## orthorhombic Tl₂GeTe₄ in Pnma
ML-r2SCAN results
shear modulus G: 8.0 GPa